* amorphous La37Y26Si23Ta14 oxide: ML-HSE06 (remark: a learned potential made the glass) predicted Eg (with band tails) 5.31 eV